Machine-learning estimates, not calculations

## ferroelectric orthorhombic HfO$_2$, O–Te complex (O$_{\mathrm{i}}$–Te$_{\mathrm{O}}$)
ML-predicted DFT-HSE06 results
remark: shallow levels aren't counted
E$_c$ − ε(2-/4-): 0.29 eV